These calculated values have been blurred a little, so none is exact

Within approximate HSE, the lutetium–nitrogen complex (Lu_Hf–N_O) in baddeleyite-type HfO2 is found to have a complex binding energy (positive = bound) for Lu_Hf^{-1} + N_O^{-1} → (Lu_Hf-N_O)^{-2} of -0.08 eV.